Rough figures, taken from calculations and perturbed at random

Formula  System  Theory  Binding energy with the Fermi level at the host's own trapped hole's level [eV]
monoclinic ZrO2  O at an interstitial site as a nearest neighbour of an interstitial O atom  approximate HSE06  -1.16